AlGaN2(000-1) with a Mo3Ga overlayer by ML-r²SCAN with HSE06 band edges (remark: this method failed a lab check) => barrier height Φ_Bn 1.92 eV
GaN(000-1) with a Ni3B overlayer by ML-r²SCAN with HSE06 band edges (remark: this method failed a lab check) => barrier height Φ_Bn 0.70 eV
ScGa3 on ZnSe(110) by ML-r²SCAN with HSE06 band edges (remark: this method failed a lab check) => barrier height Φ_Bn 0.63 eV
InGaAs2(001) with a LaIr2 overlayer by ML-r²SCAN with HSE06 band edges (remark: this method failed a lab check) => barrier height Φ_Bn -0.31 eV
ZnO(10-10) with a VPt2 overlayer by ML-r²SCAN with HSE06 band edges (remark: this method failed a lab check) => barrier height Φ_Bn -0.11 eV
InGaP2(110) with a Hf3Si2 overlayer by ML-r²SCAN with HSE06 band edges (remark: this method failed a lab check) => barrier height Φ_Bn 0.78 eV
4H-SiC(0001) with a PdCu overlayer by ML-r²SCAN with HSE06 band edges (remark: this method failed a lab check) => barrier height Φ_Bn 1.57 eV
AlN(000-1) with a Mo3Os overlayer by ML-r²SCAN with HSE06 band edges (remark: this method failed a lab check) => barrier height Φ_Bn 2.43 eV
K on SiGe(001) by ML-r²SCAN with HSE06 band edges (remark: this method failed a lab check) => barrier height Φ_Bn 0.86 eV
ZnO(10-10) with a ZrCo2 overlayer by ML-r²SCAN with HSE06 band edges (remark: this method failed a lab check) => barrier height Φ_Bn -0.25 eV
AlN(000-1) with a ZrBi overlayer by ML-r²SCAN with HSE06 band edges (remark: this method failed a lab check) => barrier height Φ_Bn 1.88 eV
CaSi on diamond(110) by ML-r²SCAN with HSE06 band edges (remark: this method failed a lab check) => barrier height Φ_Bn 4.05 eV